Estimates, from a fitted model

For each compound: ML-estimated band gap [eV]; ML-estimated bulk modulus [GPa]
S₀.₈Mo₀.₂O₃: 3.34, 17.0
CsPbBr₂.₉₂Cl₀.₀₈: 2.38, 15.5
CaHg₂As₂: 0.30, 54
Rb₀.₀₈Na₀.₉₂S₂: 2.44, 19.6
MoSe₀.₄O₁.₆: 1.39, 132
BaAl₃.₂In₀.₈Se₇: 3.00, 34.3
K₂Cu₀.₃Mg₀.₇H₈P₄O₁₆: 3.60, 29.1
V₂Te₃O₈: 2.13, 42.0